Surrogate-model predictions

ML-predicted r²SCAN+rVV10 predicts that a tetragonal YSi$_2$(103)/Cu$_2$HgSiSe$_4$(010) stack (remark: this method failed a lab check: work of separation) has a work of separation per unit area of 0.73 J/m².